Estimates, from a fitted model

Columns: ML-estimated volume per atom V₀ [Å³]; ML-estimated volume modulus [GPa]; ML-estimated formation enthalpy [eV per atom]; ML-estimated shear modulus μ [GPa]; ML-estimated thermal expansion coefficient α [10⁻⁶/K]
MnAg8Si6Br2NO4 | 18.0, 62, -0.75, 23.4, 14
WH13C2Se2NO12 | 10.3, 21.0, -1.00, 8.7, 27
VAg(SbSe3)2 | 25, 34.0, -0.36, 13.1, 17
rhombohedral KDyO2 (No. 166) | 16.1, 86, -3.08, 54, 13
SrV2SiO8 | 12.9, 77, -2.79, 44.9, 7.5
RbAl2Au4 | 21, 73, -0.39, 23.7, 20
RbSm2F7 | 15.8, 62, -4.12, 30.5, 18
Ag4(SeO4)Te | 16.2, 46.5, -0.55, 14.7, 20